Estimates for ideal, clean interfaces

We ran ML-r2SCAN+rVV10 on Cmcm CrB(010) on Cmcm HfSi2(021) and found that its work of interfacial separation is 4.18 J/m2.

When Immm Li2PdO2(011) on Fd-3m C(111) is calculated with ML-r2SCAN+rVV10, the work of interfacial separation is 0.72 J/m2.

We ran ML-r2SCAN+rVV10 on body-centered cubic Mo(100)/tetragonal Ti5Te4(110) and found that its work of interfacial separation is 2.38 J/m2.

We ran ML-r2SCAN+rVV10 on cubic CoSi2(110)/tetragonal Pt3Ge(101) and found that its work of interfacial separation is 3.46 J/m2.

We ran ML-r2SCAN+rVV10 on orthorhombic YGe3(001)/tetragonal NbAs(001) and found that its work of interfacial separation is 3.31 J/m2.

We ran ML-r2SCAN+rVV10 on Li(110) on HfSiO4(100) (zircon structure) (remark: this method failed a lab check: a work of adhesion's change between two substrates) and found that its work of separation (WoS) is 1.15 J/m2.

We ran ML-r2SCAN+rVV10 on Pm-3m NbRh3(110) on I4/mcm Hf2Ge(112) and found that its work of interfacial separation is 4.81 J/m2.

When trigonal Ni2In3(0001)/orthorhombic Pd3S(001) is calculated with ML-r2SCAN+rVV10, the work of interfacial separation is 2.96 J/m2.

We ran ML-r2SCAN+rVV10 on Fd-3m LuRh2(111) on P-3m1 CaI2(0001) (remark: this method failed a lab check: work of separation) and found that its work of interfacial separation is 0.5 J/m2.

We ran ML-r2SCAN+rVV10 on cubic Ba2MgWO6(100)/tetragonal Cu2ZnSnSe4(100) and found that its work of interfacial separation is 0.59 J/m2.

We ran ML-r2SCAN+rVV10 on tetragonal MoSi2(101)/MgCu2-type ScNi2(111) and found that its work of interfacial separation is 4.3 J/m2.

We ran ML-r2SCAN+rVV10 on F-43m InP(111)A on Fddd RuAl2(001) and found that its work of interfacial separation is 1.78 J/m2.

We ran ML-r2SCAN+rVV10 on ζ-Fe2N-type W2C(010)/cubic Cu3Au(110) and found that its work of interfacial separation is 3.64 J/m2.

When face-centered cubic Pb(111)/t-ZrO2(101) is calculated with ML-r2SCAN+rVV10 (remark: this method failed a lab check: work of separation), the work of interfacial separation is 0.58 J/m2.

We ran ML-r2SCAN+rVV10 on Cmce Ga(111) on P-6m2 MoP(10-11) and found that its work of interfacial separation is 2.98 J/m2.

We ran ML-r2SCAN+rVV10 on Pm-3m TiIr3(100) on Fm-3m ThN(100) and found that its work of interfacial separation is 3.76 J/m2.

When hexagonal Pt2B(10-10)/tetragonal TaO2(110) is calculated with ML-r2SCAN+rVV10, the work of interfacial separation is 2.07 J/m2.

When tetragonal Mn2Au(103)/face-centered cubic Pt(111) is calculated with ML-r2SCAN+rVV10, the work of interfacial separation is 4.11 J/m2.

When tetragonal Pd4S(100)/rhombohedral Ni3C(11-23) is calculated with ML-r2SCAN+rVV10, the work of interfacial separation is 3.73 J/m2.

When orthorhombic ScGe(111)/hexagonal WSe2(0001) is calculated with ML-r2SCAN+rVV10 (remark: this method failed a lab check: work of separation), the work of interfacial separation is 0.39 J/m2.

We ran ML-r2SCAN+rVV10 on P63/mcm Ti5Si3(10-10) on Pm-3n Mo3Si(100) and found that its work of interfacial separation is 4.37 J/m2.

When Rh(001) deposited on Sr-terminated SrHfO3(010) (orthorhombic perovskite type) is calculated with ML-r2SCAN+rVV10 (remark: this method failed a lab check: a work of adhesion's change between two substrates), the work of separation (WoS) is 1.31 J/m2.

When orthorhombic HfSi(001)/body-centered cubic Ta(100) is calculated with ML-r2SCAN+rVV10, the work of interfacial separation is 4 J/m2.

When hexagonal YCu5(0001)/cubic C(100) is calculated with ML-r2SCAN+rVV10 (remark: this method failed a lab check: work of separation), the work of interfacial separation is 3.48 J/m2.

When tetragonal K2MgH4(001)/tetragonal MgSiAs2(001) is calculated with ML-r2SCAN+rVV10, the work of interfacial separation is 0.77 J/m2.

We ran ML-r2SCAN+rVV10 on orthorhombic Ba2In2O5(100)/cubic ZnTe(100) and found that its work of interfacial separation is 2.39 J/m2.

We ran ML-r2SCAN+rVV10 on wurtzite CuI(10-10)/cubic MgS(100) and found that its work of interfacial separation is 0.38 J/m2.

We ran ML-r2SCAN+rVV10 on rhombohedral InSe(0001)/tetragonal ZnF2(110) and found that its work of interfacial separation is 0.28 J/m2.

We ran ML-r2SCAN+rVV10 on Sn(100) deposited on LaB6(111) (calcium hexaboride type) (remark: this method has passed no lab check, and failed one on pairs that react) and found that its work of separation (WoS) is 0.93 J/m2.

When face-centered cubic Pd(100)/antifluorite Rh2P(111) is calculated with ML-r2SCAN+rVV10, the work of interfacial separation is 3.05 J/m2.

We ran ML-r2SCAN+rVV10 on monoclinic NbTe2(20-1)/orthorhombic Sr2Sn(100) (remark: this method failed a lab check: work of separation) and found that its work of interfacial separation is 1 J/m2.

When tetragonal CuBSe2(101)/cubic ZnS(100) is calculated with ML-r2SCAN+rVV10, the work of interfacial separation is 1.06 J/m2.